Machine-learning estimates, not calculations

estimated r²SCAN+rVV10 run on I4/mcm W2B(211) on I41/amd Sn(101) finished: interface separation energy = 2.7 J m-2